compound; symmetry; theory; largest spin moment within a sphere [μB]
Y₈Co₂PdRh; C2/c, monoclinic; ML-r2SCAN; 1.00
BaLaCuCoO5; P4mm; ML-r2SCAN+U; 2.70